Formula; Theory; Remark; Static dielectric constant
melt-quenched amorphous Se50In26Sn24; ML-DFT-r2SCAN; a learned potential made the glass; 30
melt-quenched amorphous In2O3-ZnO-SnO2-HfO2 (molar ratio 48.1:25.2:20.7:5.9); ML-DFT-r2SCAN; a learned potential made the glass; 16
melt-quenched amorphous Al0.48Si0.44B0.08O1.41N0.21; ML-DFT-r2SCAN; a learned potential made the glass; 6.3
melt-quenched amorphous HfO2-ZnO-Al2O3 (molar ratio 49.7:34.7:15.6); ML-DFT-r2SCAN; a learned potential made the glass; 15
melt-quenched amorphous SiO2-CaO-B2O3 (molar ratio 76.3:20.6:3.1); ML-DFT-r2SCAN; a learned potential made the glass; 5.6
amorphous Al66Ir34 oxynitride with 41% N; ML-DFT-r2SCAN; a learned potential made the glass; 13
amorphous P59Ni41 oxide; ML-DFT-r2SCAN; a learned potential made the glass; 6.4
amorphous Sc60Ba40 oxide; ML-DFT-r2SCAN; a learned potential made the glass; 17
melt-quenched amorphous TiO2-Al2O3-ZrO2 (molar ratio 68.7:20.5:10.8); ML-DFT-r2SCAN; a learned potential made the glass; 21
amorphous Si76Mg17Ni7 oxynitride with 45% N; ML-DFT-r2SCAN; a learned potential made the glass; 8
a-Zn47Sb32Sn21; ML-DFT-r2SCAN; a learned potential made the glass; 28
melt-quenched amorphous SiO2-BaO (molar ratio 52:48); ML-DFT-r2SCAN; a learned potential made the glass; 10
melt-quenched amorphous SiO2-MgO (molar ratio 54:46); ML-DFT-r2SCAN; a learned potential made the glass; 6.7
melt-quenched amorphous SiO2-CaO-Al2O3 (molar ratio 51.6:43.2:5.3); ML-DFT-r2SCAN; a learned potential made the glass; 8
amorphous B57Al43 oxynitride with 15% N; ML-DFT-r2SCAN; a learned potential made the glass; 6.0
melt-quenched amorphous SiO2-CaO-B2O3 (molar ratio 83.2:11.6:5.3); ML-DFT-r2SCAN; a learned potential made the glass; 4.8